Machine-learning estimates, not calculations

| formula | symmetry | case | theory | remark | ε(+1/0) above the valence band maximum [eV] |
|---|---|---|---|---|---|
| monoclinic HfO2 | P21/c | Na substituting for Hf next to a Li_i interstitial | ML-HSE06 | shallow levels aren't counted | 0.56 |